Estimates only: a machine-learned model predicted what each named method would give, and no value below is a calculation or measurement. Some random noise has been added.

In surrogate HSE06, the pair stabilization energy (energy saved by combining two neutral defects into a neutral complex) associated with the 1NN complex of interstitial C with the C_i defect in Ge (Fd-3m) is 3.3 eV.
Next is the H_i defect at the junction of Ti3Pt5 and Si(111) (remark: an idealized interface), where surrogate r2SCAN puts the segregation energy (negative when the best interface site is more stable than a site inside the semiconductor) at -1.0 eV.
When a pair of adjacent defects in bulk 2H-MoS2 comprising a single Pd interstitial and the Sb_S substitutional defect is treated with surrogate HSE06, the association energy (energy released on pairing, with all species neutral) is 0.99 eV.
Going by surrogate HSE06, the pair binding energy for the nearest-neighbour pair of the Ru-on-Si substitution and B occupying one Si site in Si (remark: all defects neutral) should be 0.1 eV.
As for an extra Li atom between lattice sites at the Si(111) face beneath a layer of Yb (fcc) (remark: an idealized interface), the interface segregation energy (lowest-energy interface site minus semiconductor bulk site) with surrogate r2SCAN comes out at about -0.8 eV.
Surrogate HSE06 neutral binding energy (referenced to the two isolated neutral defects, positive if pairing is favoured) for a single Al atom replacing Ga immediately neighbouring a single As vacancy in InGaAs2: -0.1 eV.
Based on surrogate HSE06, the total complex binding energy (summed formation energies of the neutral constituents minus that of the neutral cluster) for the vacancy-centred As2Se2V cluster in germanium is estimated at 7.3 eV.
Q: What is the surrogate r2SCAN separation energy per unit area (after relaxation, impurity kept on the side that minimizes the energy) for TaN-ended Ta2N(11-21) (ε-Fe2N structure) coated with Sc(0001), with C at a dose of 5.9e14 cm^-2 at the boundary (remark: not checked against measurements)? A: about 3.5 J/m2.
At the surrogate HSE06 level, the incremental interstitial binding energy for the vacancy-dopant cluster Sb4V in Ge after capturing interstitial Ru (remark: all defects neutral) is about 1.8 eV.
For Ba occupying one Zn site directly beside an interstitial Co atom in zinc-blende ZnS, the pair binding energy (energy of the isolated neutral defects minus that of the neutral pair) expected from surrogate HSE06 is 0.6 eV.
